## orthorhombic Ga2 In4 Mg5 [Pbam]
ML-r2SCAN results
rms Fermi velocity: 9.6 ×10⁵ m/s

## trigonal Au6 Pd4 V1 Yb1 [P-3m1]
ML-r2SCAN results
rms Fermi velocity: 3.10 ×10⁵ m/s

## monoclinic In7 La9 Pt2 Tb2 [P2_1/m]
ML-r2SCAN results
rms Fermi velocity: 2.22 ×10⁵ m/s

## NbMgAu2 [P4/mmm]
ML-r2SCAN results
rms Fermi velocity: 7.15 ×10⁵ m/s

## rhombohedral As1 P3 Sb3 Sc8 [R-3m]
ML-r2SCAN results
rms Fermi velocity: 3.48 ×10⁵ m/s

## tetragonal Al12 Se7 Sr2 [I-4m2]
ML-r2SCAN results
rms Fermi velocity: 4.19 ×10⁵ m/s

## Ca2InSbAs [P21/m]
ML-r2SCAN+rVV10 results
rms Fermi velocity: 6.84 ×10⁵ m/s

## monoclinic Rh2 Sr3 Zn4 [C2/m]
ML-r2SCAN results
rms Fermi velocity: 5.09 ×10⁵ m/s

## monoclinic Nb1 Zn13 [C2/m]
ML-r2SCAN results
rms Fermi velocity: 6.06 ×10⁵ m/s

## orthorhombic Au2 Si4 Sr3 Ta6 W14 [Immm]
ML-r2SCAN results
rms Fermi velocity: 3.35 ×10⁵ m/s

## orthorhombic Ba10 Ca5 Ga12 La3 Zn6 [Imma]
ML-r2SCAN results
rms Fermi velocity: 2.20 ×10⁵ m/s

## Sc2GaIn [P4/mmm]
ML-r2SCAN results
rms Fermi velocity: 4.70 ×10⁵ m/s

## Sr5Pd2Lu [Pbam]
ML-r2SCAN results
rms Fermi velocity: 3.01 ×10⁵ m/s

## La4Ru2Ag5 [R-3]
ML-r2SCAN results
rms Fermi velocity: 3.12 ×10⁵ m/s

## tetragonal Pd8 Rh1 Y2 [P4/mmm]
ML-r2SCAN results
rms Fermi velocity: 3.48 ×10⁵ m/s

## cubic H3 K1 Ni1 [Pm-3m]
ML-r2SCAN results
rms Fermi velocity: 7.53 ×10⁵ m/s

## trigonal Cu3 Hf2 Ni1 Sn2 [P3m1]
ML-r2SCAN results
rms Fermi velocity: 4.67 ×10⁵ m/s

## orthorhombic S1 V6 Zn1 [Cmmm]
ML-r2SCAN results
rms Fermi velocity: 2.25 ×10⁵ m/s

## rhombohedral Hf1 Sb2 Sr1 [R-3m]
ML-r2SCAN+rVV10 results
rms Fermi velocity: 6.20 ×10⁵ m/s

## tetragonal Co1 Hf1 Ni2 [P4/mmm]
ML-r2SCAN results
rms Fermi velocity: 3.44 ×10⁵ m/s

## tetragonal Ge3 Pd24 Rh5 Sc3 [I4/mmm]
ML-r2SCAN results
rms Fermi velocity: 2.71 ×10⁵ m/s

## tetragonal Ga1 Ge1 Pd2 Sr1 [P4/nmm]
ML-r2SCAN results
rms Fermi velocity: 5.75 ×10⁵ m/s

## rhombohedral B6 Ca1 Ni12 [R-3m]
ML-r2SCAN results
rms Fermi velocity: 2.97 ×10⁵ m/s

## rhombohedral Cu5 Ga2 [R-3m]
ML-r2SCAN results
rms Fermi velocity: 11.3 ×10⁵ m/s